Surrogate-model predictions

TiSi2(021) (Cmcm)/B2 TiRe(100) interface / surrogate r2SCAN+rVV10 / work of separation 5.4 J/m²
rhombohedral NiS(02-21)/α-Ga(100) interface / surrogate r2SCAN+rVV10 / work of separation 1.3 J/m²
α-V2C(110)/orthorhombic BaCeO3(001) interface / surrogate r2SCAN+rVV10 (remark: this method failed a lab check: work of separation) / work of separation 2.7 J/m²
tetragonal ZrSiS(001)/tetragonal AlInP2(001) [zincblende (100)] interface / surrogate r2SCAN+rVV10 (remark: this method failed a lab check: work of separation) / work of separation 0.4 J/m²
rhombohedral Ga2O3(0001)/β-KBiS2(10-14) interface / surrogate r2SCAN+rVV10 / work of separation 1.1 J/m²
Pm-3m SrHg(111) on C2/m NbTe2(20-1) / surrogate r2SCAN+rVV10 / work of separation 1.2 J/m²
tetragonal Mn2Au(001)/cubic BaMoO3(100) interface / surrogate r2SCAN+rVV10 / work of separation 2.5 J/m²
hexagonal Nb3Se4(10-10)/tetragonal MnAl(001) interface / surrogate r2SCAN+rVV10 / work of separation 1.8 J/m²